Properties predicted by machine learning for real and hypothetical materials (not calculations).

ML-r2SCAN run on MnMgRhSb (manganese magnesium rhodium antimonide) (No. 216), Rh_Mg + Mg_Rh antisite pair, charge: 0 finished: energy to exchange two nearby atoms = 0.97 eV
ML-r2SCAN run on Sb2Pd (No. 140), Pd_Sb + Sb_Pd antisite pair, charge: 0 finished: energy to exchange two nearby atoms = 1.93 eV
ML-r2SCAN run on NbGaGe (niobium gallium germanide) (No. 129), Ga_Ge + Ge_Ga antisite pair, charge: 0 finished: energy to exchange two nearby atoms = 0.27 eV
ML-r²SCAN+rVV10 run on Co3VSe4 (R3m), Co and V on each other's sites, charge: 0 finished: energy to exchange two nearby atoms = 1.49 eV
ML-r2SCAN run on Ga3AlN4 (gallium aluminum nitride) (No. 215), Al_Ga + Ga_Al antisite pair, charge: 0 finished: energy to exchange two nearby atoms = -0.02 eV
ML-r2SCAN run on MgBa2B6O12 (No. 11), Ba_Mg + Mg_Ba antisite pair, charge: 0 finished: energy to exchange two nearby atoms = 3.28 eV
ML-r2SCAN run on CdCaGe4O10 (No. 130), Ca_Cd + Cd_Ca antisite pair, charge: 0 finished: energy to exchange two nearby atoms = 0.49 eV
ML-r2SCAN run on WTc2Ge (tungsten technetium germanide) (No. 225), W_Tc + Tc_W antisite pair, charge: 0 finished: energy to exchange two nearby atoms = 0.18 eV
ML-r²SCAN+rVV10 run on SnZn2SiAs4 (No. 82), Sn_Si + Si_Sn antisite pair, charge: 0 finished: energy to exchange two nearby atoms = 0.04 eV
ML-r2SCAN run on Ir2GeSi (No. 14), Ir_Ge + Ge_Ir antisite pair, charge: 0 finished: energy to exchange two nearby atoms = 2.70 eV
ML-r2SCAN run on Os2B (osmium boride) (No. 140), B_Os + Os_B antisite pair, charge: 0 finished: energy to exchange two nearby atoms = 4.98 eV
ML-r²SCAN+U run on CoBi2O4 (cobalt bismuth oxide) (No. 227), Co_Bi + Bi_Co antisite pair, charge: 0 finished: energy to exchange two nearby atoms = 1.46 eV
ML-r2SCAN run on Fe6BeGe2 (iron beryllium germanide) (No. 189), Fe_Ge + Ge_Fe antisite pair, charge: 0 finished: energy to exchange two nearby atoms = 1.13 eV
ML-r2SCAN run on Si2OS3 (No. 13), Si_S + S_Si antisite pair, charge: 0 finished: energy to exchange two nearby atoms = 6.63 eV
ML-r²SCAN+rVV10 run on Y12Cd5Te4Se19 (C2/m), Y and Te on each other's sites, charge: 0 finished: energy to exchange two nearby atoms = 4.97 eV
ML-r²SCAN+rVV10 run on Sn3Ge2Se5 (No. 160), Sn_Se + Se_Sn antisite pair, charge: 0 finished: energy to exchange two nearby atoms = 1.72 eV